Estimates for ideal, clean interfaces

estimated r2SCAN+rVV10 predicts that PbF$_{2}$(110) with a ThCl$_{4}$(101) overlayer has a W$_{sep}$ of 0.56 J/m².
estimated r2SCAN+rVV10 predicts that NaBr(100) with a NiSb(10$\bar{1}$0) overlayer (remark: this method failed a lab check: work of separation) has a W$_{sep}$ of 0.22 J/m².
estimated r2SCAN+rVV10 gives Pt$_{3}$Te$_{4}$(0001) with a hexagonal Co(10$\bar{1}$0) overlayer a W$_{sep}$ of 1.67 J/m².
estimated r2SCAN+rVV10 predicts that In(101) on Mo-ended Mo3Si(110) (A15 structure) (remark: this method has passed no lab check, and failed one on pairs that react) has a W$_{sep}$ of 3 J/m².
estimated r2SCAN+rVV10 gives Ca$_{4}$P$_{2}$O(001) with a ScAuSn(100) overlayer a W$_{sep}$ of 1.58 J/m².
estimated r2SCAN+rVV10 gives Ca$_{4}$As$_{2}$O(001) with a ScNiBi(100) overlayer a W$_{sep}$ of 1.63 J/m².
estimated r2SCAN+rVV10 predicts that Mn$_{5}$Ge$_{3}$(10$\bar{1}$0) with a LuPd(110) overlayer has a W$_{sep}$ of 2.47 J/m².
estimated r2SCAN+rVV10 predicts that La$_{3}$TaO$_{7}$(001) with an Ir$_{2}$P(110) overlayer (remark: this method failed a lab check: work of separation) has a W$_{sep}$ of 1.73 J/m².
estimated r2SCAN+rVV10 predicts that I-42m Cu2WS4(001) on R-3c LaAlO3(01-12) has a W$_{sep}$ of 0.37 J/m².
estimated r2SCAN+rVV10 predicts that a CoAl(110)/α-silicon nitride-structured Si$_{3}$N$_{4}$(0001) stack (remark: this method failed its lab check) has a W$_{sep}$ of 2.35 J/m².
estimated r2SCAN+rVV10 predicts that MgB$_{2}$(10$\bar{1}$1) with a Cu(111) overlayer has a W$_{sep}$ of 2.93 J/m².
estimated r2SCAN+rVV10 gives BaNb$_{4}$O$_{6}$(001) with a Rh(110) overlayer a W$_{sep}$ of 2.14 J/m².
estimated r2SCAN+rVV10 gives a Na(110)/Ca-terminated CaTiO$_{3}$(010) stack (remark: this method failed a lab check: a work of adhesion's change between two substrates) a W$_{sep}$ of 0.48 J/m².
estimated r2SCAN+rVV10 gives Ni(111) on YPO4(100) (zircon structure) (remark: this method failed a lab check: a work of adhesion's change between two substrates) a W$_{sep}$ of 0.9 J/m².
estimated r2SCAN+rVV10 predicts that Fm-3m Na2Te(110) on Pm-3m RbAu(110) has a W$_{sep}$ of 0.4 J/m².
estimated r2SCAN+rVV10 predicts that Ti$_{2}$O(0001) with a FePd(101) overlayer has a W$_{sep}$ of 4.52 J/m².